Machine-learned estimates follow: all values approximate what the named method would give, and none is a calculation or measurement. Some random noise has been added.

For an interstitial Cu atom immediately neighbouring one Au atom in an interstitial position in orthorhombic Si2N2O, the binding energy (energy released when two neutral defects form a neutral pair) expected from estimated HSE06 is 3.3 eV.
Evaluating the work of separation after relaxation for Cu3Au(111) on fluorite-type CaF2(111) with Zr at a dose of 1.0e15 cm^-2 between them (remark: not checked against measurements) with estimated r2SCAN gives about 1.1 J/m2.
Density functional theory with estimated r2SCAN+rVV10 puts the work of separation for the Al(001)/TaSi2(11-21) (C40 structure) stack with 3.5e14 B atoms per square centimetre between the layers (remark: this method has passed no lab check, and failed one on pairs that react) at about 2.3 J/m2.
Within estimated r2SCAN, the best-site segregation energy for one Sb atom in place of a host Ge atom at the interface of RhGe on Ge(001) (remark: an idealized interface) comes to about -0.9 eV.
The interface segregation energy for an interface between amorphous Ga2O3 and Si3Ge(001) containing one Pt atom in an interstitial position (remark: an idealized interface; a learned potential made the glass), according to estimated r2SCAN, is about -1.0 eV.
For reference, the estimated r2SCAN impurity-modified work of separation for the Os(0001)/ε-TaN-type TaN(10-11) junction incorporating F at a coverage of 0.47 ML (remark: not checked against measurements) is about 0.1 J/m2.
The entry for the F interstitial and one Pd atom in an interstitial position in adjacent positions in the Ga2O3 (C2/m) lattice records the estimated HSE06 defect-pair binding energy (all species neutral, positive for attraction) as 3.1 eV.
Estimated interface segregation energy (referenced to the dopant inside the semiconductor, negative if the best interface site attracts it) for substitutional Zn located at the Ge(110)/Cu boundary (remark: an idealized interface) (estimated r2SCAN): about -0.75 eV.
The complex binding energy (sum of the two neutral formation energies minus that of the neutral pair) that estimated HSE06 assigns to the first-neighbour pair formed by the Sc-on-Ti substitution and a single P atom replacing O in TiO2 (I41/amd) is about 1.21 eV.
Checked the estimated HSE06 pair binding energy (energy of the isolated neutral defects minus that of the neutral pair) for one N atom in an interstitial position adjacent to an extra O atom between lattice sites in tetragonal SrTiO3 and got about 1.27 eV.
The value we adopt for the estimated HSE06 defect binding energy (pair and separate parts all uncharged, positive means bound) of the nearest-neighbour pair of Cl occupying one O site and an extra Co atom between lattice sites in fluorite CeO2 is 0.14 eV.
With estimated HSE06, the neutral-pair binding energy (positive when the pair is more stable than its separate neutral parts) for the W interstitial and substitutional N on the Sb site side by side in GaSb is 2.6 eV.
The table lists the estimated HSE06 binding energy (neutral pair relative to its separate neutral parts, positive if bound) for Ta at an interstitial site trapped at a vacant O site in cuprite Cu2O as 0.1 eV.
Here the binding energy (neutral pair relative to its separate neutral parts, positive if bound) for substitutional Ga on the Si site in the first coordination shell of vanadium substituting for Si in SiGe is given by estimated HSE06 as 1.4 eV.
The estimated HSE06 number for the pair binding energy of a complex of substitutional Zr on the Si site and substitutional N on the Ge site at nearest-neighbour separation in SiGe, ordered as zinc blende (the real alloy is random) (remark: all defects neutral) is about 2.50 eV.
When a layer of Sn(100) on a substrate of CaF2(111) (fluorite structure) with 7.9 B atoms per square nanometre sandwiched between them (remark: not checked against measurements) is treated with estimated r2SCAN, the relaxed work of separation is 0.2 J/m².
